Machine-learning estimates, not calculations

With ML-HSE06, we obtain for a vacancy of O next to interstitial Li in baddeleyite-type HfO2 a reaction energy gain for v_O(-1) + Li_i(+1) → v_O–Li_i(0) of 1.24 eV.